Estimates, from a fitted model

Each compound, then its ML-estimated optical refractive index
Ca2TiMn6Si3O16: 1.91
Mn0.6846Rh0.2934Fe0.016Mg0.006CO3: 1.86
Ni(HSe)2: 2.88
H4FeNF3 [Pm-3m]: 1.49
SnNb2O7: 2.27
LiRuO2 [R-3m]: 2.20
B2CoO6Sr2 [C2/m]: 1.78
Na3IS [Pm-3m]: 1.88